CoCu$_2$Ag$_3$ (space group #65) | ML-r2SCAN | DOS(E$_F$): 0.329 per eV per atom
CaAg$_9$Cu$_2$ (space group #141) | ML-r2SCAN | DOS(E$_F$): 0.296 per eV per atom
YSc2 (space group P6/mmm) | ML-PBEsol | DOS(E$_F$): 1.55 per eV per atom
CeFeCo (space group #53) | ML-r2SCAN | DOS(E$_F$): 1.07 per eV per atom